{"formula": "Sc3MgLa", "sg": "Cmcm, orthorhombic", "case": "Sc_i diffusion, path: the easiest", "xc": "ML-r²SCAN on a learned potential's paths", "migration energy [eV]": 0.32}
{"formula": "LaCuScS3", "sg": "P1, triclinic", "case": "v_Cu migration, ion charge: 1, path: the easiest", "xc": "ML-r²SCAN on a learned potential's paths", "migration energy [eV]": 1.20}
{"formula": "Mn3SiO", "sg": "Imma, orthorhombic", "case": "Mn_i diffusion, ion charge: 2, path: the easiest", "xc": "ML-r²SCAN on a learned potential's paths", "migration energy [eV]": 0.68}
{"formula": "Ba2ZnSb2", "sg": "Ibam, orthorhombic", "case": "v_Zn migration, ion charge: 2, path: the easiest", "xc": "ML-HSE06 on a learned potential's paths", "migration energy [eV]": 1.37}
{"formula": "FeCu3", "sg": "Pm-3m", "case": "Cu migration by the vacancy mechanism, path: the easiest", "xc": "ML-r²SCAN on a learned potential's paths", "migration energy [eV]": 0.71}
{"formula": "Zr7Al3Ge6N4", "sg": "Pm-3m, cubic", "case": "v_N migration, path: the easiest", "xc": "ML-r²SCAN on a learned potential's paths", "migration energy [eV]": 2.03}
{"formula": "PoO2", "sg": "Pbca", "case": "O migration by the vacancy mechanism, charge: -2, path: the easiest", "xc": "ML-HSE06 on a learned potential's paths", "migration energy [eV]": 0.56}
{"formula": "Nb2CSe", "sg": "P6_3/mmc, hexagonal", "case": "v_Se migration, path: the easiest", "xc": "ML-r²SCAN on a learned potential's paths", "migration energy [eV]": 1.93}
{"formula": "MgGaIrO5", "sg": "P-1, triclinic", "case": "v_O migration, ion charge: -2, path: the easiest", "xc": "ML-r²SCAN on a learned potential's paths", "migration energy [eV]": 1.12}
{"formula": "CuGaSe2", "sg": "I-42d, tetragonal", "case": "Cu_i diffusion, ion charge: 1, path: the easiest", "xc": "ML-r²SCAN on a learned potential's paths", "migration energy [eV]": 0.08}
{"formula": "Ge3SnO8", "sg": "P2, monoclinic", "case": "v_O migration, ion charge: -2, path: the easiest", "xc": "ML-r²SCAN on a learned potential's paths", "migration energy [eV]": 1.41}
{"formula": "Ra2ZrTiO6", "sg": "Fm-3m, cubic", "case": "v_Ra migration, ion charge: 2, path: the easiest", "xc": "ML-r²SCAN on a learned potential's paths", "migration energy [eV]": 4.61}
{"formula": "Ca10As2S7", "sg": "C2/m", "case": "Ca migration by the vacancy mechanism, charge: 1, path: the easiest", "xc": "ML-r²SCAN+rVV10 on a learned potential's paths", "migration energy [eV]": 1.04}
{"formula": "La5Rh3Se2", "sg": "Cmmm, orthorhombic", "case": "Se_i diffusion, path: the easiest", "xc": "ML-r²SCAN on a learned potential's paths", "migration energy [eV]": 0.99}
{"formula": "MgMo2O7", "sg": "P2_1, monoclinic", "case": "v_Mo migration, ion charge: 2, path: the easiest", "xc": "ML-r²SCAN on a learned potential's paths", "migration energy [eV]": 1.93}
{"formula": "Ca5MgAu6", "sg": "Immm, orthorhombic", "case": "Ca_i diffusion, path: the easiest", "xc": "ML-r²SCAN on a learned potential's paths", "migration energy [eV]": 0.33}
{"formula": "SiGe2O6", "sg": "C2/m, monoclinic", "case": "v_O migration, ion charge: 2, path: the easiest", "xc": "ML-HSE06 on a learned potential's paths", "migration energy [eV]": 1.23}
{"formula": "NaAlTe2", "sg": "I-42d", "case": "Na migration by the vacancy mechanism, charge: 1, path: the easiest", "xc": "ML-r²SCAN+rVV10 on a learned potential's paths", "migration energy [eV]": 0.25}
{"formula": "PtTeCl2", "sg": "P21/m", "case": "Cl migration by the vacancy mechanism, charge: 1, path: the easiest", "xc": "ML-r²SCAN+rVV10 on a learned potential's paths", "migration energy [eV]": 0.84}
{"formula": "Ti3Ta2Ir3O", "sg": "P-4m2, tetragonal", "case": "v_O migration, path: the easiest", "xc": "ML-r²SCAN on a learned potential's paths", "migration energy [eV]": 3.04}
{"formula": "SrY2Te4", "sg": "P2/m, monoclinic", "case": "v_Sr migration, ion charge: 1, path: the easiest", "xc": "ML-r²SCAN on a learned potential's paths", "migration energy [eV]": 1.36}
{"formula": "Sr2NiMoO6", "sg": "Fm-3m", "case": "Sr migration by the vacancy mechanism, charge: 2, path: the easiest", "xc": "ML-HSE06 on a learned potential's paths", "migration energy [eV]": 3.31}
{"formula": "Sr2RhO5", "sg": "P212121", "case": "Sr migration by the vacancy mechanism, charge: 3, path: the easiest", "xc": "ML-r²SCAN on a learned potential's paths", "migration energy [eV]": 1.08}
{"formula": "AuKSe2", "sg": "I-42d, tetragonal", "case": "Au_i diffusion, ion charge: 1, path: the easiest", "xc": "ML-HSE06 on a learned potential's paths", "migration energy [eV]": 0.34}
{"formula": "Ta3InB2", "sg": "P6_3/mmc, hexagonal", "case": "B_i diffusion, path: the easiest", "xc": "ML-r²SCAN on a learned potential's paths", "migration energy [eV]": 0.91}
{"formula": "H27C15Br2NO3", "sg": "P-1, triclinic", "case": "v_O migration, ion charge: -2, path: the easiest", "xc": "ML-r²SCAN on a learned potential's paths", "migration energy [eV]": 1.08}
{"formula": "BaZn2HgP2Se8", "sg": "P-3m1, trigonal", "case": "v_Se migration, ion charge: -2, path: the easiest", "xc": "ML-r²SCAN+rVV10 on a learned potential's paths", "migration energy [eV]": 0.86}
{"formula": "LaCoIn2Bi", "sg": "P4/mmm", "case": "Bi migration by the vacancy mechanism, charge: -3, path: the easiest", "xc": "ML-r²SCAN+rVV10 on a learned potential's paths", "migration energy [eV]": 1.29}
{"formula": "CuBeGaSe3", "sg": "C2221", "case": "Be migration by the interstitial mechanism, charge: 1, path: the easiest", "xc": "ML-HSE06 on a learned potential's paths", "migration energy [eV]": 0.47}
{"formula": "FeRu3", "sg": "I4/mmm, tetragonal", "case": "Ru_i diffusion, path: the easiest", "xc": "ML-r²SCAN on a learned potential's paths", "migration energy [eV]": 0.53}
{"formula": "KScCr2O8", "sg": "I-4m2, tetragonal", "case": "v_K migration, ion charge: 1, path: the easiest", "xc": "ML-r²SCAN on a learned potential's paths", "migration energy [eV]": 1.44}
{"formula": "YFeCuSi2", "sg": "I-4m2, tetragonal", "case": "Si_i diffusion, path: the easiest", "xc": "ML-r²SCAN on a learned potential's paths", "migration energy [eV]": 0.63}